Properties predicted by machine learning (not first-principles results):

I4/mcm CuAl2(110) on C2/c Y2SiO5(10-1) by ML-r2SCAN+rVV10 with HSE06 band edges (remark: this method failed a lab check) => barrier height Φ_Bp 4.83 eV
ZrGe (001) on a MgO (100) substrate by ML-r2SCAN+rVV10 with HSE06 band edges (remark: this method failed a lab check) => barrier height Φ_Bp 3.81 eV
TiN (100) on a ZnSe (100) substrate by ML-r2SCAN+rVV10 with HSE06 band edges (remark: this method failed a lab check) => barrier height Φ_Bp 1.79 eV
Al (100) on a LiNbO3 (11-20) substrate by ML-r2SCAN+rVV10 with HSE06 band edges (remark: this method failed a lab check) => barrier height Φ_Bp 4.57 eV
AlB2-type YSi2 (10-10) on a GaSb (100) substrate by ML-r2SCAN+rVV10 with HSE06 band edges (remark: this method failed a lab check) => barrier height Φ_Bp -0.02 eV
Mo (100) on a Cs2ZrCl6 (110) substrate, fit 2 by ML-r2SCAN+rVV10 with HSE06 band edges (remark: this method failed a lab check) => barrier height Φ_Bp 4.38 eV
V2AlC (0001) on a MnF2 (101) substrate by ML-r2SCAN+rVV10 with HSE06 band edges (remark: this method failed a lab check) => barrier height Φ_Bp 2.57 eV
Hf (0001) on a BaSe3 (100) substrate by ML-r2SCAN+rVV10 with HSE06 band edges (remark: this method failed a lab check) => barrier height Φ_Bp 0.96 eV
TmAu (110) on a ZnAl2O4 (110) substrate by ML-r2SCAN+rVV10 with HSE06 band edges (remark: this method failed a lab check; 4f levels left out) => barrier height Φ_Bp 4.08 eV
WP2 (111) on a Si3Ge (112) [diamond structure (110)] substrate by ML-r2SCAN+rVV10 with HSE06 band edges (remark: this method failed a lab check) => barrier height Φ_Bp 0.41 eV
Ta4AlC3 (0001) on a rhombohedral Ga2O3 (01-12) substrate, fit 2 by ML-r2SCAN+rVV10 with HSE06 band edges (remark: this method failed a lab check) => barrier height Φ_Bp 4.17 eV
Fm-3m TbTe(100) on Ibam Ba2ZnBi2(010) by ML-r2SCAN+rVV10 with HSE06 band edges (remark: this method failed a lab check; 4f levels left out) => barrier height Φ_Bp -0.03 eV
Cr3C2 (001) on a Mg3Sb2 (0001) substrate by ML-r2SCAN+rVV10 with HSE06 band edges (remark: this method failed a lab check) => barrier height Φ_Bp 0.67 eV
Sn (100) on a SrZn2P2 (0001) substrate by ML-r2SCAN+rVV10 with HSE06 band edges (remark: this method failed a lab check) => barrier height Φ_Bp 0.53 eV
P-6m2 WC(10-10) on P42/mnm GeO2(101), fit 3 by ML-r2SCAN+rVV10 with HSE06 band edges (remark: this method failed a lab check) => barrier height Φ_Bp 2.91 eV
NiB (111) on a SeO2 (100) substrate by ML-r2SCAN+rVV10 with HSE06 band edges (remark: this method failed a lab check) => barrier height Φ_Bp 3.21 eV
In (001) on a BaAgP (11-20) substrate, fit 2 by ML-r2SCAN+rVV10 with HSE06 band edges (remark: this method failed a lab check) => barrier height Φ_Bp 0.33 eV
ScAl3 (100) on a CuFeO2 (11-20) substrate by ML-r2SCAN+rVV10 with HSE06 band edges (remark: this method failed a lab check) => barrier height Φ_Bp 1.06 eV
Pm-3m TmMg(110) on P42/mnm SnO2(101), fit 2 by ML-r2SCAN+rVV10 with HSE06 band edges (remark: this method failed a lab check; 4f levels left out) => barrier height Φ_Bp 3.26 eV
I-43d Y2C3(100) on F-43m InSb(100) by ML-r2SCAN+rVV10 with HSE06 band edges (remark: this method failed a lab check) => barrier height Φ_Bp 0.32 eV
Im-3m Cr(111) on P-1 Te3SeO8(001) by ML-r2SCAN+rVV10 with HSE06 band edges (remark: this method failed a lab check) => barrier height Φ_Bp 2.48 eV
LaPb3 (100) on a Si2N2O (110) substrate, fit 2 by ML-r2SCAN+rVV10 with HSE06 band edges (remark: this method failed a lab check) => barrier height Φ_Bp 3.08 eV
ZrTe2 (0001) on a Ca4Sb2O (001) substrate by ML-r2SCAN+rVV10 with HSE06 band edges (remark: this method failed a lab check) => barrier height Φ_Bp -0.18 eV
V (110) on a MgTe2 (100) substrate by ML-r2SCAN+rVV10 with HSE06 band edges (remark: this method failed a lab check) => barrier height Φ_Bp 0.83 eV